In2Ge2O7 [C2/m], (110) surface by ML-DFT-r2SCAN → ionization potential (IP) 7.80 eV